Task: estimate the ML-r2SCAN+rVV10 result for Cs5Na5Li3Sc2Sn5 in Pc.
Answer: predicted band gap 0.00 eV

Q: What does ML-DFT-r2SCAN give for Nb2SnC in C2/m?
A: The enthalpy of formation is -0.45 eV per atom.

Q: What does an ML model of a dielectric-dependent hybrid + SOC give for the Sr0.5Ba0.5HfO3–PbGeO3 heterointerface, (001) orientation, at the in-plane lattice constant of KTa0.5Nb0.5O3 (remark: this method failed a lab check)?
A: The Ev(Ba0.5Sr0.5HfO3) - Ev(PbGeO3) is -1.10 eV.

Q: What does ML-DFT-r2SCAN give for C in Ru at 600 K?
A: The Gibbs energy of GB segregation is -1.07 eV.

Q: What does ML-r2SCAN+rVV10 give for BeGe2AsP in P21?
A: The enthalpy of formation is -0.20 eV per atom.

Q: What does ML-DFT-r2SCAN give for the (0001) Hf2BBi surface in R-3m?
A: The work function Φ is 4.75 eV.

Task: estimate the ML-DFT-HSE06 result for Cs2NiF4 in I4/mmm.
Answer: predicted band gap 6.16 eV

Task: estimate the ML-DFT-HSE06 result for the Mn_Ga defect in ordered Ga0.25Al0.75N in Pmn21 (remark: further charges may be stable).
Answer: E(0/1-) - E_VBM 2.21 eV

Q: What does ML-DFT-r2SCAN give for amorphous Al58Ga32La10 oxide (remark: a learned potential made the glass)?
A: The ΔEf is -2.92 eV per atom.

Q: What does ML-DFT-HSE06 give for SrCdSiSe4 in Ama2?
A: The predicted band gap is 3.03 eV.

Task: estimate the ML-r2SCAN+rVV10 result for the Li(110)/WB(112) interface (remark: this method failed a lab check).
Answer: interface separation energy 2.40 J m-2

Q: What does ML-r2SCAN with HSE06 band edges give for S on Cd's site in CdMg2S3 in Cc (in the growth that favours it most) (remark: further charges may be stable)?
A: The midgap formation energy is 2.33 eV.